Predictions of a model fitted to DFT for materials that may not exist.

CuSr₂Ba₃ (C2/m) / ML-DFT-r2SCAN / reflectance at the local minimum of the reflection spectrum 38.5 %
magnesia (MgO) (C2/m), (111) surface plane / ML-r2SCAN+U / estimated surface bandgap E_g 3.54 eV
TaLu₃O₇ (P-1) / ML-DFT-r2SCAN / elastic stiffness constant C33 308 GPa
In₀.₃₇₅Ga₀.₆₂₅As₀.₈₇₅Sb₀.₁₂₅/In₀.₂₅Al₀.₇₅As₀.₇₅P₀.₂₅ heterostructure, (001) orientation, at the in-plane lattice constant of InP / ML-HSE06 + SOC / estimated band gap of In₀.₂₅Al₀.₇₅As₀.₇₅P₀.₂₅ 1.70 eV
RhLuNaRb₅F₁₂ (P-3) / ML-DFT-r2SCAN / r2SCAN E_g w/o SOC 2.92 eV
Zn₃Ti₃HfLu₂Se₃ (Cm) / ML-DFT-r2SCAN / DOS at the Fermi level 0.409 per eV per atom
SnIrTi (Pnma) / ML-DFT-r2SCAN / K 162 GPa
In0.5Ga0.5As0.0625Sb0.9375/In0.125Al0.875As0.1875Sb0.8125 on Al0.3125Ga0.6875Sb(001) / ML-HSE06 + SOC / estimated band gap of In₀.₁₂₅Al₀.₈₇₅As₀.₁₈₇₅Sb₀.₈₁₂₅ 1.46 eV
Hf₂Pt₉Rh (P4/mmm) / ML-DFT-r2SCAN / DOS at the Fermi level 0.74 per eV per atom
LiBa2Ta3O10 (P4/mmm) / ML-r2SCAN shifted to the HSE06 gap / static refractive index n(0) 2.04
CaRh2Sn (P63/mmc) / ML-DFT-r2SCAN / interband contribution to ε_2 at 1.25 eV 27.8
AuSnCu₂Nb₃Mg₂ (P1) / ML-DFT-r2SCAN / elastic stiffness constant C11 207 GPa
ZrZn2Mo3 (Cmmm) / ML-DFT-r2SCAN / interband contribution to ε_2 at 1.5 eV 33.5
Sc8Nb3Cr3C3N2 (P4/nmm) / ML-DFT-r2SCAN / ħω_p,min 0.71 eV
LaSc2IrC (P4/mmm) / ML-DFT-r2SCAN / interband contribution to ε_2 at 3 eV 13.1
Y2SnS5 (P21/c) / ML-r2SCAN shifted to the HSE06 gap / photon energy at which the direct absorption coefficient reaches 10 μm⁻¹ 2.82 eV
AlCu₂Ca₂C (Immm) / ML-DFT-r2SCAN / figure of merit ρ_0λ 17.9 ×10⁻¹⁶ Ω m²
SnZnF₄ (Pnna) / ML-DFT-HSE06 / estimated minimum direct energy gap 4.40 eV
Pd3Fe7CoV (P3m1) / ML-DFT-r2SCAN / ρ × λ (best axis) 10.9 ×10⁻¹⁶ Ω m²
KRbCs₂I₄ (P2/m) / ML-r2SCAN+rVV10 / energy of cohesion 2.86 eV per atom
In₂VNd₈Se₁₁ (Cmcm) / ML-r2SCAN+rVV10 / elastic stiffness constant C44 21.3 GPa
Sr₅Si₃Ag₁₀Ge₂Te₂₀ (C2) / ML-r2SCAN+rVV10 / net magnetic moment μ 0.000 μB per atom
BeGeOF2 (C2/m), at 300 K / ML-r2SCAN+rVV10 / median MFP of heat-carrying phonons 16.7 nm
V₂Cd₂CuO₈ (P2₁/c), (010) surface plane, from the bulk band edges / ML-DFT-r2SCAN / electron affinity χ 5.31 eV
Ag₄Ca₃Yb (P4/mmm) / ML-DFT-r2SCAN / ħω_p,min 5.11 eV
Cr₂Co₂Si (P-3m1) / ML-DFT-r2SCAN / Fermi-level density of states 0.691 per eV per atom
Mo₃Nb₄As (P4/mmm) / ML-DFT-r2SCAN / ratio of bulk modulus to shear modulus 2.67
Ga₆Al₄La₃ (P-3m1) / ML-DFT-r2SCAN / ε_2 at 633 nm 27.6
Na(110) coating on Sr₂TiO₄(001) (K2NiF4 structure) / ML-r2SCAN+rVV10 / interlayer distance at the interface 2.55 Å
Sr₆ScRhGa₆O₁₈ (R-3) / ML-DFT-r2SCAN / estimated direct-gap volume deformation potential a_V -1.90 eV
Ba5Sb2OS (P4/mmm) / ML-r2SCAN+rVV10 / ratio of bulk modulus to shear modulus 1.72
Cr₂HgO₇ (P2₁) / ML-r2SCAN + SOC / CB spin splitting 4.9 meV